Estimates for ideal, clean interfaces

Compound  Functional  Interface separation energy [J m⁻²]
trigonal Ni₂In₃ (0001) with a hexagonal TiB₂ (101̄1) overlayer  estimated r²SCAN+rVV10  1.9